Estimates for ideal, clean interfaces

We ran surrogate r2SCAN+rVV10 on P6₃/mmc Er (101̄1) grown on Fm3̄m DyH₂ (110) and found that its W_sep is 1.77 J m-2.

When P6₃/mmc Mo₂GaC (0001) grown on Fm3̄m SrF₂ (111) is calculated with surrogate r2SCAN+rVV10 (remark: this method failed a lab check: work of separation), the W_sep is 0.7 J m-2.

We ran surrogate r2SCAN+rVV10 on Cmcm VB (111) grown on P6₃/mmc Zn (0001) and found that its W_sep is 2.58 J m-2.

We ran surrogate r2SCAN+rVV10 on P4̄2₁m AgYTe₂ (101) grown on Cmcm KCuO₂ (010) and found that its W_sep is 0.18 J m-2.

We ran surrogate r2SCAN+rVV10 on P6₃/mmc Cd (101̄0) grown on Cmcm YGe (111) and found that its W_sep is 1.43 J m-2.

We ran surrogate r2SCAN+rVV10 on Pnma CaH₂ (001) grown on F4̄3m InAs (110) and found that its W_sep is 0.88 J m-2.

We ran surrogate r2SCAN+rVV10 on Pm3̄m Cu₃Au (110) grown on Fm3̄m LaS (100) and found that its W_sep is 1.74 J m-2.

When R3̄m Sb (011̄5) grown on F4̄3m ZnSe (100) is calculated with surrogate r2SCAN+rVV10 (remark: this method failed a lab check: work of separation), the W_sep is 0.38 J m-2.

We ran surrogate r2SCAN+rVV10 on Imma BaAg₂ (121) grown on Pm3̄m LaZn (110) and found that its W_sep is 1.32 J m-2.

When P6₃/mmc Ta₃AlC₂ (0001) grown on Pbcn CaNb₂O₆ (010) is calculated with surrogate r2SCAN+rVV10 (remark: this method failed a lab check: work of separation), the W_sep is 2.38 J m-2.

When I4₁/amd YSi₂ (001) grown on Cmce Ga (111) is calculated with surrogate r2SCAN+rVV10, the W_sep is 1.62 J m-2.

We ran surrogate r2SCAN+rVV10 on I41/amd Sn(101) on R-3m PtCoO2(0001) and found that its W_sep is 4.19 J m-2.

When Fm3̄m Rh₂P (111) grown on I4/mmm TaNi₂ (110) is calculated with surrogate r2SCAN+rVV10, the W_sep is 3.55 J m-2.

When Fm3̄m HoTe (100) grown on Fm3̄m HfO₂ (111) is calculated with surrogate r2SCAN+rVV10 (remark: this method failed a lab check: work of separation), the W_sep is 0.76 J m-2.

We ran surrogate r2SCAN+rVV10 on F4̄3m InP (111)B grown on P3̄m1 BaMg₂Bi₂ (0001) and found that its W_sep is 1.27 J m-2.

When the CuAu (101)–TiO₂ (110) (rutile structure) interface is calculated with surrogate r2SCAN+rVV10 (remark: this method failed a lab check: a work of adhesion's change between two substrates), the W_sep is 0.98 J m-2.